Machine-learning estimates for known or invented materials

When hexagonal uranium manganese zinc sulfide (U₄MnZn₃S₁₂) in P-6 is calculated with ML-r2SCAN, the ΔE_f is -1.46 eV atom⁻¹.
When Zn0.0625Cd0.9375Te/GaSb on CdTe(001) is calculated with ML-HSE06+SOC (remark: this method failed a lab check), the VBM of Zn₀.₀₆₂₅Cd₀.₉₃₇₅Te relative to GaSb is -0.84 eV.
When monoclinic PuP₂O₆F₂ in C2/m is calculated with ML-HSE06, the estimated band gap is 3.12 eV.
When rhombohedral In₂CuAs₃Se₄ (0001) in R3m is calculated with ML-r2SCAN+rVV10, the surface energy γ is 0.23 J/m2.
When orthorhombic LaGd₆Bi₅Br₈O₁₄ in Amm2 is calculated with ML-r2SCAN+rVV10, the effective mass of holes is 2.40 mₑ.
When a film of rhombohedral Ti₅Al₂C₃(0001) on tetragonal Zr₃GeO₈(001) is calculated with ML-r2SCAN+rVV10 with HSE06 band edges (remark: this method failed a lab check), the Schottky barrier Φ_n is 1.06 eV.
When Y6HgS5 in Cm is calculated with ML-HSE06, the estimated band gap is 0.00 eV.
When Mg2Sc4Co2SbAs3 in P-1 is calculated with ML-r2SCAN, the shear modulus is 54 GPa.
We ran ML-r2SCAN+D3 on amorphous Ge35Si10As8Te31Se16 (remark: a learned potential made the glass) and found that its per-atom formation energy is 0.01 eV atom⁻¹.
When rhombohedral ordered Ba₀.₅Ca₀.₅ZrO₃ in R3 is calculated with ML-r2SCAN (remark: without LO-TO splitting), the maximum zone-center phonon frequency (no LO-TO splitting) is 718 cm^-1.
When 2L-V₂PdS₆ is calculated with ML-r2SCAN+rVV10 (remark: this method failed a lab check), the separation work is 0.368 J/m2.
We ran ML-r2SCAN on tetragonal Cu₃GaTe₂I₂ in P-4m2 and found that its effective mass of holes is 0.61 mₑ.
When the interface of In₀.₃₁₂₅Ga₀.₆₈₇₅As₀.₇₅Sb₀.₂₅ with Al₀.₄₃₇₅Ga₀.₅₆₂₅As₀.₂₅Sb₀.₇₅ grown on InAs₀.₇₅P₀.₂₅(001) is calculated with ML-HSE06+SOC (remark: this method failed a lab check), the VBM of In₀.₃₁₂₅Ga₀.₆₈₇₅As₀.₇₅Sb₀.₂₅ relative to Al₀.₄₃₇₅Ga₀.₅₆₂₅As₀.₂₅Sb₀.₇₅ is 0.01 eV.
We ran ML-r2SCAN on LaIrSi in C2/m and found that its ΔE_f is -1.02 eV atom⁻¹.
We ran ML-r2SCAN+rVV10 on monoclinic silver copper chloride (Ag₂CuCl₃) in C2/c and found that its estimated band gap is 1.13 eV.
We ran ML-r2SCAN on monoclinic Ra₇Th(BO₃)₆ in P2₁ (remark: without LO-TO splitting) and found that its maximum zone-center phonon frequency (no LO-TO splitting) is 1350 cm^-1.
We ran ML-r2SCAN on a neutral O vacancy defect (Vac_O) in monoclinic lithium zirconium oxide (Li₂ZrO₃) in C2/c (O-rich) and found that its E_form is 6.98 eV.
We ran ML-r2SCAN+rVV10 with HSE06 band edges on the interface between NiAl(110) and MgF₂(110) and found that its Schottky barrier Φ_n is 2.72 eV.
We ran ML-r2SCAN on amorphous SiO₂/HfO₂ with a mixed-oxide dipole layer (75% Mg, 25% Cs) (remark: a learned potential made the glass; this method failed a lab check; the HfO2 is largely crystalline) and found that its ΔV_T is -0.841 V.
We ran ML-HSE06 on an As vacancy defect (Vac_As) in hexagonal Ga₅Si₆Hg₂As₉ in P6₃mc (remark: further charges may be stable) and found that its trap level E_t − E_v (+1/0) is 0.20 eV.
We ran ML-r2SCAN on a TaPd₃/AlGaSb₂(110) Schottky junction and found that its areal energy density of the interface is 0.12 J/m2.
We ran ML-r2SCAN on tetragonal Al₄Si₃O₁₂ in P4mm and found that its effective mass of holes is 2.85 mₑ.
When CdSe0.75Te0.25/MgTe on GaSb(001) is calculated with ML-HSE06+SOC (remark: this method failed a lab check), the CBM of MgTe relative to CdSe₀.₇₅Te₀.₂₅ is 1.61 eV.
We ran ML-r2SCAN+rVV10 on Cmcm ZrSi(010) on R3m InSe(0001) (remark: this method failed a lab check) and found that its interface separation energy is 0.45 J/m2.